Estimates only: a machine-learned model predicted what each named method would give, and no value below is a calculation or measurement. Some random noise has been added.

The value we adopt for the ML-estimated HSE06 hybrid DFT pairing energy (energy cost of separating the pair) for neutral pair from neutral constituents of manganese in an interstitial position complexed with hydrogen in an interstitial position (Mn_i–H_i) in diamond cubic Si (Fd-3m) is 1.8 eV.
The interstitial binding energy (relative to the existing neutral cluster and a distant neutral interstitial, positive if bound) that ML-estimated HSE06 hybrid DFT assigns to the dopant-decorated vacancy Sn4V in diamond-cubic Ge (Fd-3m) with the C interstitial attached is about 4.0 eV.
For the binding energy E<sub>b</sub> for neutral pair from neutral constituents (isolated defects minus complex) for Co on Si's site next to Nb on Si's site in diamond cubic Si (Fd-3m), the ML-estimated HSE06 hybrid DFT value is about 2.08 eV.
ML-estimated HSE06 hybrid DFT | the P_Ge–Co_Ge center in diamond-cubic Ge (Fd3̄m) | binding energy (positive if they attract) (between neutral defects) | 1.2 eV
Density functional theory with ML-estimated HSE06 hybrid DFT puts the cluster binding energy (isolated neutral vacancy and dopants minus the neutral cluster) for a dopant-vacancy complex of composition Se3SnV in diamond cubic Si (Fd-3m) at 8.1 eV.
The predicted binding energy (neutral defects, > 0 is attractive) for the iron–ruthenium complex (Fe$_{\mathrm{i}}$–Ru$_{\mathrm{Ge}}$) in Ge (germanium), using ML-estimated HSE06 hybrid DFT, is 1.3 eV.
ML-estimated HSE06 hybrid DFT | the $\mathrm{Cu_{Ge}}$-$\mathrm{Sn_{Ge}}$ associate in diamond-cubic germanium (Fd$\bar{3}$m) | association energy for neutral defects (energy cost of separating the pair) | 0.3 eV
Method: ML-estimated HSE06 hybrid DFT; property: incremental binding energy (separate cluster and interstitial minus the combined complex, all neutral); structure: diamond cubic silicon (Fd-3m, No. 227) containing an extra Al atom between lattice sites attached to a single MgV defect; value: 3.6 eV.
Method: ML-estimated HSE06 hybrid DFT; property: binding energy (positive if they attract) (between neutral defects); structure: As on Ge's site next to S on Ge's site in diamond-cubic Ge (Fd-3m); value: 0.96 eV.
In the ML-estimated HSE06 hybrid DFT description of the cobalt interstitial next to the carbon interstitial in zincblende SiGe (compositionally ordered alloy), the binding energy E_b (neutral defects, > 0 is attractive) is 1.5 eV.
The entry for Ge on Si's site next to Sb on Si's site in diamond cubic Si (Fd-3m) records the ML-estimated HSE06 hybrid DFT E_b (energy cost of separating the pair) for neutral pair from neutral constituents as 0.4 eV.
Next is a monovacancy with three S and one Mg substituted in its first shell in diamond cubic Si (Fd-3m), where ML-estimated HSE06 hybrid DFT puts the total binding energy (neutral cluster relative to all its separate neutral parts, positive if bound) at 9.59 eV.
Question: For Co on Ge's site next to interstitial Cu in zinc-blende SiGe (F-43m, an ordered alloy), what is the binding energy of the complex for neutral pair from neutral constituents (positive means attraction) in ML-estimated HSE06 hybrid DFT? Answer: 1.5 eV.
Checked the ML-estimated HSE06 hybrid DFT E$_b$ for neutral defects (> 0 is attractive) for an As–Te defect pair (As$_\text{Si}$–Te$_\text{Si}$) in diamond cubic silicon (#227) and got about 0.63 eV.
ML-estimated HSE06 hybrid DFT predicts the pairing energy (energy cost of separating the pair) for neutral defects for a Ga_Si-Na_Si pair in zincblende SiGe (an ordered alloy) to be 0.33 eV.
Within ML-estimated HSE06 hybrid DFT, the neutral-interstitial binding energy for the complex formed when an interstitial Au atom joins a vacancy decorated with four C on adjacent substitutional sites in Si comes to 3.9 eV.
In this work, the pair binding energy (neutral defects, positive means attraction) for an In–Li defect pair (In(Si)–Li(Si)) in elemental silicon-I at the ML-estimated HSE06 hybrid DFT level is 1.9 eV.
In this work, the pairing energy (neutral defects, positive if bound) for Be on Ge's site next to Sb on Si's site in zinc-blende SiGe (F-43m, an ordered alloy) at the ML-estimated HSE06 hybrid DFT level is 1.7 eV.
